Estimated by a model fitted to DFT

formula	symmetry	system	method	remark	result
4H-SiC	-	substitutional Sn on the Si sublattice beside a B_C substitution	ML-HSE06	-	binding energy for B_C(-1) + Sn_Si(0) → B_C–Sn_Si(-1) 0.1 eV
m-HfO2	-	Cu_i defect in the first coordination shell of one Hf atom in an interstitial position	estimated HSE06	-	binding energy associated with Cu_i(+1) + Hf_i(0) → Cu_i–Hf_i(+1) 1.24 eV
Hf0.5Zr0.5O2 in hafnia's polar orthorhombic form, with Hf and Zr in alternate (001) planes	-	one Cu atom in place of a host Zr atom as a nearest neighbour of the N-on-O substitution	ML-HSE06	-	neutral-state association energy 3.27 eV
wurtzite GaN	P63mc	nearest-neighbor pair of substitutional S on the N sublattice and Nb at a Ga site	ML-estimated HSE06	shallow levels aren't counted	+2/+1 level relative to the VBM 1.89 eV